{"formula": "GeGa₃In₂", "sg": "Cmmm", "xc": "ML-DFT-r2SCAN", "Re(ε) at 633 nm": -42.1}
{"formula": "Ti₂Co₄Sn₂Te₂W", "sg": "Pc", "xc": "ML-DFT-r2SCAN", "specific heat at constant volume at 298 K [J g⁻¹ K⁻¹]": 0.253}
{"formula": "YCrO₃(100) (Pnma) on Cu₃VS₄(110) (P4̄3m)", "xc": "ML-r²SCAN+rVV10 with HSE06 band edges", "conduction-band edge of YCrO₃ above that of Cu₃VS₄ [eV]": 1.39}
{"formula": "Ba₃NpMnSe₃S₃", "sg": "R3̄m", "xc": "ML-r²SCAN+rVV10", "valence-band hole effective mass within the ab plane [m0]": 2.98}
{"formula": "NaBi₂RhO₆", "sg": "R3", "xc": "ML-DFT-r2SCAN", "estimated band gap volume deformation potential [eV]": -0.40}
{"formula": "LaMg5In6", "sg": "Cmmm", "xc": "ML-DFT-r2SCAN", "Re(ε) at 633 nm": -20.2}
{"formula": "melt-quenched amorphous Ga₀.₄₁Y₀.₃₂Zr₀.₂₇O₁.₆₃₅", "xc": "ML-r²SCAN+rVV10", "remark": "a learned potential made the glass", "average coordination number of the cations": 5.67}
{"formula": "Sc₅FeO₅", "sg": "C2/m", "xc": "ML-DFT-PBEsol", "E-modulus [GPa]": 233}